Estimates, from a fitted model

# ML-estimated enthalpy of formation [eV/atom]; ML-estimated Debye temperature [kelvin]; ML-estimated modulus of elasticity [GPa]; ML-estimated thermal conductivity [W/(cm K)]; ML-estimated volume modulus [GPa]
SbBrO -1.13 173 36.8 0.0148 25
Tl$_2$BaO$_4$ -1.50 248 93 0.0180 110
LuF$_2$ -3.63 295 100 0.117 90
K$_6$CaO$_4$ -1.65 321 46.5 0.0189 39
AgH$_4$Ga (I4$_1$/a) 0.13 224 25.4 0.0158 21
Mo$_2$Bi$_6$Sn$_6$O$_{27}$ -1.70 338 123 0.0159 100
RbH$_3$SO$_5$ -1.51 269 24.4 0.0092 21
CoAlPr -0.38 270 82 0.066 70